Throughout this document, values are a machine-learned model's estimates of what the named functional would produce, not calculations or measurements. Some random noise has been added.

Modelling Bi on O's site next to Co on Be's site in wurtzite BeO (P63mc) with ML-estimated DFT-HSE06, one finds that the association energy (neutral pair from neutral constituents, > 0 is attractive) is 6.8 eV.
For the complex formed by a Zn substitutional and a Sn substitutional in diamond cubic silicon, the binding energy of the complex for neutral defects (energy cost of separating the pair) expected from ML-estimated DFT-HSE06 is 0.67 eV.
Within the ML-estimated DFT-HSE06 approximation, the E$_{bind}$ (positive means attraction) for neutral pair from neutral constituents for interstitial Cu next to interstitial Fe in diamond-cubic Ge (Fd-3m) takes the value 0.7 eV.
ML-estimated DFT-HSE06 puts the E_bind (energy released on pairing) for neutral pair from neutral constituents for the O_N–Zr_B center in c-BN at about 1.7 eV.
At the ML-estimated DFT-HSE06 level, the total binding energy for a monovacancy with two Al and two Zn substituted in its first shell in Si (remark: all defects neutral) is 5.1 eV.
This section concerns the Zn–Cr complex (Zn_Ge–Cr_Ge) in diamond-cubic germanium, whose Eb (isolated defects minus complex) for neutral defects in ML-estimated DFT-HSE06 is 0.3 eV.
Evaluating the relaxed work of separation (impurity left on the energetically preferred surface) for Pb(111) on Al-ended Ti2AlC(0001) with 6.9 atoms of C per square nanometre between them (remark: not checked against measurements) with ML-estimated DFT-r2SCAN gives 0.52 J/m2.
